Estimates for ideal, clean interfaces

Within ML-r²SCAN+rVV10, R-3m SrCN2(01-12) on Fm-3m KCl(110) is found to have a work of separation W_sep of 0.41 J m⁻². Within ML-r²SCAN+rVV10, the face-centered cubic Pt(100)/cubic BaMoO3(111) interface is found to have a work of separation W_sep of 4.13 J m⁻². the fcc Cu(110)/TiSi2(021) (Cmcm) interface was studied in ML-r²SCAN+rVV10, where its work of separation W_sep equals 2.86 J m⁻². the antifluorite Ir2P(110)/orthorhombic perovskite SrNbO3(010) interface was studied in ML-r²SCAN+rVV10, where its work of separation W_sep equals 2.36 J m⁻². Fm-3m HoTe(100) on P42/mnm SnO2(100) was studied in ML-r²SCAN+rVV10 (remark: this method failed a lab check: work of separation), where its work of separation W_sep equals 1.85 J m⁻². Within ML-r²SCAN+rVV10, the orthorhombic Ni2Si(100)/rhombohedral CdCl2(0001) interface (remark: this method failed a lab check: work of separation) is found to have a work of separation W_sep of 0.86 J m⁻². Within ML-r²SCAN+rVV10, the hexagonal NbN(10-11)/orthorhombic MoP2(010) interface is found to have a work of separation W_sep of 2.58 J m⁻². the cubic Pd3Sn(111)/tetragonal PbClF(001) interface was studied in ML-r²SCAN+rVV10 (remark: this method failed a lab check: work of separation), where its work of separation W_sep equals 0.46 J m⁻². Within ML-r²SCAN+rVV10, P6/mmm YB2(11-20) on Pnma Cr3C2(001) is found to have a work of separation W_sep of 4.31 J m⁻². the bct In(110)/cubic BeSe(100) interface was studied in ML-r²SCAN+rVV10 (remark: this method failed a lab check: work of separation), where its work of separation W_sep equals 0.55 J m⁻². Within ML-r²SCAN+rVV10, Zr(0001)/NiSi2(110) (remark: this method has passed no lab check, and failed one on pairs that react) is found to have a work of separation W_sep of 4.01 J m⁻². Pm-3m ScAl3(110) on Pna21 CdP2(100) was studied in ML-r²SCAN+rVV10 (remark: this method failed a lab check: work of separation), where its work of separation W_sep equals 1.36 J m⁻².